Estimates for ideal, clean interfaces

{"compound": "orthorhombic PdSi(101) grown on cubic Pd(100)", "method": "ML-predicted r2SCAN+rVV10", "work of separation [J m⁻²]": 3.68}